Surrogate-model predictions

hexagonal C(0001) grown on hexagonal CuI(0001)B was studied in ML-r²SCAN+rVV10 (remark: this method failed a lab check: work of separation), where its work of separation equals 0.2 J/m².

the Li(110)–MnP-structured PtSi(011) interface was studied in ML-r²SCAN+rVV10 (remark: this method has passed no lab check, and failed one on pairs that react), where its work of separation equals 2.5 J/m².

cubic Pt(100) grown on orthorhombic Zr3AlN(001) was studied in ML-r²SCAN+rVV10, where its work of separation equals 5.8 J/m².

trigonal CaZn2P2(0001) grown on InSe(0001) [P63/mmc] was studied in ML-r²SCAN+rVV10, where its work of separation equals 0.5 J/m².

Within ML-r²SCAN+rVV10, hexagonal MgB2(0001) grown on monoclinic CoGe(001) is found to have a work of separation of 4.1 J/m².

hexagonal V2GaC(0001) grown on hexagonal WC(10-11) was studied in ML-r²SCAN+rVV10, where its work of separation equals 5.2 J/m².

Within ML-r²SCAN+rVV10, cubic HfRu(110) grown on trigonal Sm2O2S(01-11) (remark: this method failed a lab check: work of separation) is found to have a work of separation of 2.1 J/m².

Within ML-r²SCAN+rVV10, Fm-3m DyH2(111) on Pm-3n Mo3Ge(111) is found to have a work of separation of 2.9 J/m².

Within ML-r²SCAN+rVV10, cubic LuRh2(110) grown on cubic Na(110) is found to have a work of separation of 1.6 J/m².

I4/mmm NbGa3(001) on I4/mmm Sr3Ti2O7(001) was studied in ML-r²SCAN+rVV10 (remark: this method failed a lab check: work of separation), where its work of separation equals 1.7 J/m².

Within ML-r²SCAN+rVV10, monoclinic ZrTe3(001) grown on orthorhombic BaB2Se6(001) (remark: this method failed a lab check: work of separation) is found to have a work of separation of 0.3 J/m².

tetragonal Zr3Te(110) grown on orthorhombic Pd2B(101) was studied in ML-r²SCAN+rVV10, where its work of separation equals 4.3 J/m².

Within ML-r²SCAN+rVV10, orthorhombic Ir3Si4(100) grown on monoclinic ZrSe3(001) (remark: this method failed a lab check: work of separation) is found to have a work of separation of 1.1 J/m².

tetragonal Si3Ge(110) [diamond structure (100)] grown on tetragonal AlGaAs2(001) [zincblende (100)] was studied in ML-r²SCAN+rVV10, where its work of separation equals 2.9 J/m².

orthorhombic Ni2Si(101) grown on orthorhombic Sr2Sn(001) was studied in ML-r²SCAN+rVV10 (remark: this method failed a lab check: work of separation), where its work of separation equals 1.9 J/m².

Within ML-r²SCAN+rVV10, tetragonal Sn(110) grown on cubic LiH(100) (remark: this method failed a lab check: work of separation) is found to have a work of separation of 0.4 J/m².

Within ML-r²SCAN+rVV10, orthorhombic NiB(010) grown on tetragonal Y2BiO2(103) is found to have a work of separation of 1.6 J/m².

Pm-3m NdCd(100) on Fm-3m YH2(111) was studied in ML-r²SCAN+rVV10, where its work of separation equals 1.3 J/m².

Within ML-r²SCAN+rVV10, the TiAl(101)–Ta-terminated ε-Fe2N-structured Ta2N(10−11) interface (remark: this method has passed no lab check, and failed one on pairs that react) is found to have a work of separation of 4.2 J/m².

P-3m1 PtTe2(0001) on P4/nmm LaOF(101) was studied in ML-r²SCAN+rVV10 (remark: this method failed a lab check: work of separation), where its work of separation equals 0.5 J/m².

cubic MgCu2(110) grown on cubic Co(111) was studied in ML-r²SCAN+rVV10, where its work of separation equals 3 J/m².

Within ML-r²SCAN+rVV10, cubic ZrRh3(111) grown on cubic Co2FeAl(100) is found to have a work of separation of 4.2 J/m².

rhombohedral PtCoO2(0001) grown on hexagonal NbN(10-10) was studied in ML-r²SCAN+rVV10, where its work of separation equals 4.4 J/m².

Pm-3m Ca3SnO(100) on F-43m ErAuSn(110) was studied in ML-r²SCAN+rVV10, where its work of separation equals 1.3 J/m².

cubic Pb(110) grown on rhombohedral KErS2(0001) was studied in ML-r²SCAN+rVV10 (remark: this method failed a lab check: work of separation), where its work of separation equals 0.2 J/m².

P4/nmm PaAs2(001) on Fm-3m TiC(100) was studied in ML-r²SCAN+rVV10, where its work of separation equals 1.4 J/m².

Within ML-r²SCAN+rVV10, Fm-3m Pd(110) on P21/c MoO2(100) is found to have a work of separation of 1.9 J/m².

hexagonal Hf3Al3C5(0001) grown on cubic PaAs(100) was studied in ML-r²SCAN+rVV10, where its work of separation equals 2 J/m².

Within ML-r²SCAN+rVV10, the Cr(110)–ζ-Fe2N-structured V2C(110) interface (remark: this method has passed no lab check, and failed one on pairs that react) is found to have a work of separation of 3.9 J/m².

Within ML-r²SCAN+rVV10, Cmcm CaSO4(100) on Fd-3m ZnAl2S4(111) is found to have a work of separation of 0.7 J/m².

cubic Pb(110) grown on cubic BeS(110) was studied in ML-r²SCAN+rVV10 (remark: this method failed a lab check: work of separation), where its work of separation equals 0.4 J/m².

cubic NdCd(110) grown on hexagonal YbSi2(10-11) was studied in ML-r²SCAN+rVV10, where its work of separation equals 2 J/m².